{"compound": "YCr4Bi3O12", "space_group": "Cc", "method": "ML-HSE06 hybrid DFT", "electronic permittivity": 5.8}
{"compound": "KGd₂Mn₂TlSe₆", "space_group": "P1̄", "method": "ML-r2SCAN meta-GGA", "electronic permittivity by r2SCAN": 6.3}
{"compound": "AgGe₂I₅", "space_group": "C2/m", "method": "ML-r2SCAN meta-GGA", "electronic permittivity by r2SCAN": 7.8}
{"compound": "YInF₆ (yttrium indium fluoride)", "space_group": "P312", "method": "ML-r2SCAN meta-GGA", "electronic permittivity by r2SCAN": 2.1}
{"compound": "Al₂InBiTe₄O₂", "space_group": "P3̄1c", "method": "ML-r2SCAN meta-GGA", "electronic permittivity by r2SCAN": 9}
{"compound": "BaSrY2Ge8N14", "space_group": "P-1", "method": "ML-r2SCAN meta-GGA", "electronic permittivity": 5.2}
{"compound": "ordered CuIn₀.₅Ga₀.₅Te₂", "space_group": "I4̄", "method": "ML-r2SCAN meta-GGA", "electronic permittivity": 12}
{"compound": "Mn₂(PSe₄)F", "space_group": "C2/c", "method": "ML-r²SCAN+U and HSE06", "electronic permittivity": 6.3}
{"compound": "ZrTi₂O₆ (zirconium titanium oxide)", "space_group": "P4/nmm", "method": "ML-r2SCAN meta-GGA", "electronic permittivity": 5.8}
{"compound": "Na₄VAsO₇", "space_group": "P1̄", "method": "ML-HSE06 hybrid DFT", "electronic permittivity": 2.8}
{"compound": "ordered K₀.₅Na₂.₅PO₄", "space_group": "P2₁", "method": "ML-r2SCAN meta-GGA", "electronic permittivity": 2.3}
{"compound": "LuHf₂CN₅", "space_group": "Cmcm", "method": "ML-r2SCAN meta-GGA", "electronic permittivity by r2SCAN": 6.6}
{"compound": "MgAlAsSe", "space_group": "R3m", "method": "ML-r2SCAN meta-GGA", "electronic permittivity by r2SCAN": 6.0}
{"compound": "BiNb₇O₁₉ (bismuth niobium oxide)", "space_group": "P6̄c2", "method": "ML-r²SCANh", "electronic permittivity": 5.6}
{"compound": "SrLi₂O₂ (strontium lithium oxide)", "space_group": "I4₁/amd", "method": "ML-PBE0", "electronic permittivity": 3.0}
{"compound": "Se₃O₄", "space_group": "I4₁32", "method": "ML-r2SCAN meta-GGA", "electronic permittivity": 4.3}
{"compound": "Pb₂Si₅O₁₂", "space_group": "P2₁2₁2₁", "method": "ML-r2SCAN meta-GGA", "electronic permittivity": 3.0}
{"compound": "HfV2PoO8F2", "space_group": "C2221", "method": "ML-HSE06 hybrid DFT", "electronic permittivity": 4.0}
{"compound": "Ca₂₅Mg₇O₃₂ (calcium magnesium oxide)", "space_group": "Fmmm", "method": "ML-r2SCAN meta-GGA", "electronic permittivity": 3.4}
{"compound": "ZnNiAl4O8", "space_group": "F-43m", "method": "ML-r²SCAN+U", "electronic permittivity": 3.3}
{"compound": "Na₃Ta₄AgO₁₂ (sodium tantalum silver oxide)", "space_group": "Cc", "method": "ML-HSE06, on the structure from r²SCAN+U", "electronic permittivity": 4.5}
{"compound": "CuAgIr2S4", "space_group": "Amm2", "method": "ML-r2SCAN meta-GGA", "electronic permittivity": 14}
{"compound": "Gd₅Tc₂O₁₂ (gadolinium technetium oxide)", "space_group": "C2/m", "method": "ML-r2SCAN meta-GGA", "electronic permittivity by r2SCAN": 6.0}
{"compound": "BaH₂Pd₂N₂", "space_group": "P2₁/m", "method": "ML-r2SCAN meta-GGA", "electronic permittivity": 9}